Neural-network predictions:

Task: estimate the ML-r2SCAN with hybrid band edges result for a-Ca₀.₇Al₀.₃O₁.₁₅/ML MoS₂ (remark: a learned potential made the glass; this method failed a lab check).
Answer: conduction-band offset ΔE_c (barrier for electrons) 3.36 eV